Machine-learning estimates, not calculations

## zinc-blende gallium(III) antimonide [F-43m], Ga-vacancy-assisted migration of Ga-site Ca, charge state -2
estimated HSE06 hybrid DFT results
migration barrier: 2.02 eV

## fcc platinum [Fm-3m], Pt-vacancy-assisted migration of Pt-site vanadium
ML-predicted r2SCAN meta-GGA results
migration barrier: 1.26 eV